Properties predicted by machine learning for real and hypothetical materials (not simulated directly)

With ML-DD-RSH-CAM, we obtain for Al(Ba) in barium selenide (No. 62) (remark: further charges may be stable) a (+/0) level relative to the valence band maximum of 2.49 eV. Calculations on In0.58Si0.28Zn0.14O1.57 glass with ML-r2SCAN with HSE06's shift (remark: a learned potential made the glass; this method failed a lab check) yield an estimated optical band gap Eg from the Tauc plot of 2.86 eV. Calculations on Ag2FeGa4Zn3Sr3 (No. 156) with ML-DFT (r2SCAN) yield a formation energy per atom of -0.25 eV/atom. Calculations on SnHgRb2S4 (No. 14) with ML-r2SCAN+rVV10, quasi-harmonic to first order yield a direction-averaged linear expansion coefficient αL(300 K) computed with the r2SCAN functional of 26.8 ppm/K.